Approximate values from a learned model.

Pca21 CoAsS(010) on P4mm BaTiO3(100) was studied in ML-r²SCAN+rVV10, where its interface dipole potential equals -0.56 eV. Fm-3m PbF2(111) on P63/mmc GaSe(0001) was studied in ML-r²SCAN+rVV10, where its interface dipole potential equals 0.15 eV. Within ML-r²SCAN+rVV10, a LaMg (110) (Pm-3m)/Ga2O3 (01-12) (R-3c) stack is found to have an interface dipole potential of -0.35 eV. Within ML-r²SCAN+rVV10, an Al4C3 (0001) (R-3m)/GaSb (110) (F-43m) stack is found to have an interface dipole potential of -0.65 eV.